Estimates from a network trained on simulations for known or invented materials (not simulated directly)

Calculations on a-Hf-W-Mg-O-N (cation ratio Hf:W:Mg = 87:9:4, N/(N+O) = 0.35) with ML-r2SCAN (remark: a learned potential made the glass) yield a static relative permittivity of 22.7.